Machine-learning estimates (not simulated directly)

According to ML-r2SCAN, a film of La₃Sn₇ on 4H-SiC(0001̄) has an interface energy of 1.5 J/m².
At the ML-PBEsol level, PdAs2 in Pnnm shows a phonon-limited resistivity at 300 K of 20 μΩ cm.
At the ML-r2SCAN level, amorphous Na48Ti30Mo22 oxynitride with 19% N (remark: a learned potential made the glass) shows a static dielectric constant of 14.
According to ML-r2SCAN, Al with O in solid solution (500 K) has a free energy of segregation to grain boundaries of -0.3 eV.
At the ML-r2SCAN level, Mo2O3(PO4)2 in Fmm2 shows a hole mass of 6 m_e.
At the ML-r2SCAN level, the (101̄4) surface plane of Zr₂Ir₃Ge in R3̄m shows a work function of 4.2 eV.
According to ML-r2SCAN, Sc₁₀RuAuC₁₁ in P4/mmm has a formation energy of -0.6 eV per atom.
According to ML-r2SCAN+rVV10 with HSE06 band edges, single-layer SnO on a HfN(100) electrode (remark: this method failed a lab check) has an electron barrier of 1.3 eV.